Compound & Space group & Case & Functional & Remark & Result \\
\hline
BN(110) (zinc blende type)/Hf(0001) interface & - & - & ML-r²SCAN+rVV10 & this method failed a lab check & interfacial work of separation 3.19 J m⁻² \\
SnZn$_5$La$_2$ & Cmcm & - & ML-r2SCAN & - & predicted electronic band gap 0.00 eV \\
KNa2BS3 & Pmmn & (010) surface, from the bulk band edges & ML-HSE06 & - & IP 4.91 eV \\
MoHfN$_2$ & P6$_3$/mmc & neutral nitrogen monovacancy, N-rich growth conditions & ML-r2SCAN & - & energy of formation 0.88 eV \\
K$_2$NiSc & P222$_1$ & - & ML-r2SCAN & - & rigidity modulus 5.0 GPa \\
I-42d CuInSe$_2$(110) covered by I4/mcm Nb$_5$Ge$_3$(110) & - & - & ML-r²SCAN+rVV10 & this method failed a lab check & interfacial work of separation 2.40 J m⁻² \\
Cr$_{14}$V$_3$SiP$_9$ & Imm2 & - & ML-r2SCAN & - & rigidity modulus 110 GPa \\
two-layer SrBr$_2$O$_4$ slab & - & - & ML-r²SCAN+rVV10 & this method failed a lab check & work of adhesion 0.370 J m⁻² \\
Al4MnPa3O12 & Im-3m & - & ML-r2SCAN & - & unscreened plasma frequency 0.99 eV \\
TiCrNaO$_4$ & Pmmn & - & ML-HSE06 & - & predicted electronic band gap 3.78 eV \\
Al$_4$GaPd$_3$Y$_2$ & P-4m2 & - & ML-r2SCAN & - & enthalpy of formation -0.82 eV atom⁻¹ \\
Ca5OS4 & C2/m & S vacancy & ML-DD-RSH-CAM & further charges may be stable & E(+/0) - E$_{VBM}$ 3.54 eV \\
Au$_2$Cu$_6$Pd$_4$Sc & Cm & (001) face & ML-r2SCAN & - & E$_{surf}$ 1.41 J m⁻² \\
R-3m RbHoO$_2$(0001)/Fm-3m CaS(100) heterojunction, coincidence cell 2 & - & - & ML-r²SCAN+rVV10 with HSE06 band edges & 4f levels left out & band offset VBM(RbHoO$_2$) − VBM(CaS) 2.62 eV \\
Au alloyed with Se (T = 550 K) & - & - & ML-r2SCAN & - & Gibbs energy of GB segregation -0.48 eV \\
β-Al1.25In0.5Ga0.25O3/β-AlIn0.5Ga0.5O3 on β-Al1.25In0.5Ga0.25O3(−201) & - & - & an ML model of a dielectric-dependent hybrid + SOC & this method failed a lab check & band offset VBM(β-Al$_{1.25}$In$_{0.5}$Ga$_{0.25}$O$_3$) − VBM(β-AlIn$_{0.5}$Ga$_{0.5}$O$_3$) -0.13 eV \\
I-42d CuBS2(110) on P3121 Se(10-10) & - & - & ML-r²SCAN+rVV10 & this method failed a lab check & interfacial work of separation 0.23 J m⁻² \\
GePS & Pmn2$_1$ & - & ML-r²SCAN+rVV10 & - & r2SCAN-BTE orientationally averaged lattice thermal conductivity at 300 K in the isotopically pure limit 9.5 W/mK \\
GaN(10-10) with a La$_5$Si$_3$ overlayer & - & - & ML-r²SCAN with HSE06 band edges & this method failed a lab check & Φ$_{Bn}$ 0.86 eV \\
ZrTiAs$_2$ & P4/mmm & neutral zirconium monovacancy, Zr-rich growth conditions & ML-r2SCAN & - & energy of formation 1.85 eV \\
R-3m PdCoO$_2$(0001) on top of F-43m NbFeSb(100) & - & - & ML-r²SCAN+rVV10 with HSE06 band edges & this method failed a lab check & Φ$_{Bn}$ 0.55 eV \\
Ga3SbAs2 & P212121 & - & ML-HSE06 & - & predicted electronic band gap 1.09 eV \\
Zn$_3$BeBa$_5$Sb$_3$Te$_{15}$ & P2 & (10-1) face, from the bulk band edges & ML-HSE06 & - & IP 4.83 eV \\
melt-quenched amorphous H$_{47}$Si$_{27}$N$_{26}$ (ρ = 2.098 g/cm³) & - & - & ML-r²SCAN+rVV10 & a learned potential made the glass & energy of formation from the elements -0.54 eV atom⁻¹ \\